crystal	symmetry	method	result
SbHfF6	P-1	ML-r2SCAN+U and HSE06	ε_∞ 2.63
Ba2YSbO6	P21/c	ML-hybrid DFT (HSE06)	ε_∞ 3.79
Al2CS	P-4m2	ML-DFT (r2SCAN)	ε_∞ 6.58
Sr2P7F	P21/m	ML-hybrid DFT (HSE06)	ε_∞ 6.00
As4Se3	Pnma	ML-hybrid DFT (HSE06)	ε_∞ 6.39
GeSiSb2As2	Pnma	ML-DFT (r2SCAN)	ε_∞ 12.0
Rb2MnP2O6	P21/c	ML-hybrid DFT (HSE06)	ε_∞ 2.49
Au4SiSe4	Pban	ML-DFT (r2SCAN)	optical dielectric constant calculated with r2SCAN 8.2
Cs3Li7Mg3Zn2H20	P63mc	ML-hybrid DFT (HSE06)	ε_∞ 3.27
La3Sc2AlO9	P-3c1	ML-DFT (r2SCAN)	ε_∞ 4.59
Sr2YMg2CoO7	Ima2	ML-hybrid DFT (HSE06)	ε_∞ 3.79
K3LuF6	P21/c	ML-hybrid DFT (HSE06)	ε_∞ 1.87
LiInAs2O7	C2	ML-DFT (r2SCAN)	ε_∞ 3.17
Al2BP3O12	P63/m	ML-HSE06, on the structure from r2SCANh	high-frequency dielectric constant (HSE06) 2.46
KLuMg6Se4S4	P-3m1	ML-DFT (r2SCAN)	ε_∞ 4.59
MgSc2Se2S2	Cm	ML-r2SCAN and PBEsol+U	ε_∞ 7.62